# Surrogate-model predictions

Pb(111) on TiSi(110) (FeB structure) was studied in ML-r2SCAN+rVV10 (remark: this method failed a lab check), where its reversible work per unit area to separate the interface into two free surfaces equals 1.2 J m⁻². Y3Zn3Ga2 [Cmcm] was studied in ML-r²SCAN, where its estimated VBM–CBM gap equals 0.0 eV. tetragonal Ti<sub>6</sub>Ga<sub>5</sub>Ir<sub>2</sub>Ru<sub>4</sub>W<sub>3</sub> [P4/mmm, tetragonal] was studied in ML-r2SCAN+rVV10, where its estimated VBM–CBM gap equals 0.0 eV. A neutral Ho vacancy (VHo) in rhombohedral SrHo<sub>2</sub>Te<sub>4</sub> [R-3m, rhombohedral] (Ho-rich regime) was studied in ML-r2SCAN+rVV10, where its defect formation enthalpy ΔH<sub>f</sub> equals 6.5 eV. Within ML-r²SCAN, the (010) facet of orthorhombic ZnGaON [Pmn2<sub>1</sub>, orthorhombic] is found to have a specific surface energy of 1.2 J m⁻². tetragonal SrCoIrP<sub>2</sub> [I-4m2, tetragonal] was studied in ML-r²SCAN, where its bulk modulus K equals 96 GPa. The (11-26) facet of rhombohedral NiPtCl<sub>6</sub> [R-3, rhombohedral] (from the bulk band edges) was studied in ML-r2SCAN+U, where its ionisation energy equals 7.8 eV. The (001) facet of tetragonal Ba<sub>4</sub>In<sub>2</sub>Se<sub>2</sub>S<sub>5</sub> [P4/mbm, tetragonal] (from the bulk band edges) was studied in ML-HSE, where its ionisation energy equals 6.4 eV. ZrNi4Al [P-6m2] was studied in ML-DFT-LDA, where its shear modulus equals 87 GPa. trigonal YPtNbO<sub>6</sub> [P-31c, trigonal] was studied in ML-HSE06, on the structure from r2SCAN+U+rVV10, where its electronic contribution to the dielectric constant equals 5.0. orthorhombic La<sub>4</sub>PdTe<sub>2</sub>Se [Amm2, orthorhombic] was studied in ML-r2SCAN+rVV10, where its bare plasma frequency ω<sub>pl</sub> equals 2.3 eV. amorphous Sn89In11 oxide was studied in ML-r2SCAN+rVV10 (remark: a learned potential made the glass), where its material density equals 6.6 g/cm3. the VTe<sub>2</sub>/ML GaSe junction was studied in ML-r2SCAN+rVV10, where its unrelaxed work of adhesion equals 0.3 J m⁻². trigonal MgFeMoF<sub>6</sub> [P-31c, trigonal] was studied in ML-HSE, where its electronic contribution to the dielectric constant equals 2.3. The Ir–Pb antisite pair in orthorhombic Ir<sub>3</sub>Pb<sub>4</sub> [Pnma, orthorhombic] (charge: 0) was studied in ML-r²SCAN, where its antisite pair formation energy (nearby sites) equals 2.1 eV. Within ML-r2SCAN+rVV10, the (001) facet of tetragonal HfTiAs [I4/mmm, tetragonal] is found to have a workfunction of 3.0 eV.